## Cd0.0625Mg0.9375S/Si0.8125Ge0.0625Sn0.125 on GaAs(001)
ML-HSE06 with spin–orbit coupling results
remark: this method failed a lab check
conduction-band offset (Si0.8125Ge0.0625Sn0.125 minus Cd0.0625Mg0.9375S): -0.6 eV

## Cd0.1875Mg0.8125Te/Cd0.6875Mg0.3125Te on MgS0.3125Te0.6875(001)
ML-HSE06 with spin–orbit coupling results
remark: this method failed a lab check
conduction-band offset (Cd0.6875Mg0.3125Te minus Cd0.1875Mg0.8125Te): -0.5 eV